To the reader: each result here is what a machine-learned model estimates the named functional would give, not a calculation or measurement. Some random noise has been added.

Q: What is the surrogate HSE06 E_bind for neutral defects (positive = bound) for a pair made of barium on the silicon site and manganese on the silicon site in zinc-blende Si0.5Ge0.5 (chemically ordered alloy)? A: 1.1 eV.
Surrogate HSE06 | interstitial Cl next to interstitial Li in diamond-cubic Ge (Fd-3m) | binding energy for neutral pair from neutral constituents (positive = bound) | 0.0 eV
Checked the surrogate r²SCAN relaxed work of separation (impurity left on the energetically preferred surface) for the Ta(110)/Pd2Si(10-11) (Fe2P type) stack with chlorine at an areal density of 8.2 nm^-2 between the layers (remark: not checked against measurements) and got 0.3 J m-2.
For a single lithium interstitial at the buried interface of NbGe2-covered Si(001) (remark: an idealized interface), the segregation energy (energy change on moving the dopant from inside the semiconductor to its most stable interface site) expected from surrogate r²SCAN is -0.6 eV.
